Values estimated by a neural network (not first-principles results).

Nb5Zn2N (I4/mcm) was studied in ML-r2SCAN, where its interband ε2 (0.75 eV) equals 48.9.
Sn3AgRh4In2 (P-4m2, #115) was studied in ML-r2SCAN, where its interband ε2 (0.75 eV) equals 40.7.
GaNi4Sc (P63/mcm, #193) was studied in ML-r2SCAN, where its interband ε2 (0.75 eV) equals 71.
Within ML-r2SCAN, Pt3Mg2Ca3 (P63/mcm, #193) is found to have an interband ε2 (0.75 eV) of 52.
Within ML-r2SCAN, InSn4Ba5 (P4/mmm, #123) is found to have an interband ε2 (0.75 eV) of 28.7.
Ba2Te4Si5 (Fmmm, #69) was studied in ML-r2SCAN, where its interband ε2 (0.75 eV) equals 9.1.
Ni5RhHf2 (Pbam, #55) was studied in ML-r2SCAN, where its interband ε2 (0.75 eV) equals 14.8.
Within ML-r2SCAN, Ni2ThC2 (P-3m1) is found to have an interband ε2 (0.75 eV) of 31.8.
Within ML-r2SCAN, Ba7SrGe12 (Ama2) is found to have an interband ε2 (0.75 eV) of 15.6.
Within ML-r2SCAN, Al2Cu3Ba (Cmmm, #65) is found to have an interband ε2 (0.75 eV) of 39.9.
CdIn6Sb4Te7AuSe2 (C2/m, #12) was studied in ML-r²SCAN+rVV10, where its interband ε2 (0.75 eV) equals 15.3.
Within ML-r2SCAN, Rh2CoGe4 (C2/m, #12) is found to have an interband ε2 (0.75 eV) of 23.9.
Mn8MoW3 (P3m1, #156) was studied in ML-r2SCAN, where its interband ε2 (0.75 eV) equals 57.
La8BSe3S4 (P21, #4) was studied in ML-r2SCAN, where its interband ε2 (0.75 eV) equals 28.5.
Ag3MgZn2 (P4/mmm, #123) was studied in ML-r2SCAN, where its interband ε2 (0.75 eV) equals 14.7.
Sc2B4InGe3 (Amm2, #38) was studied in ML-r2SCAN, where its interband ε2 (0.75 eV) equals 32.4.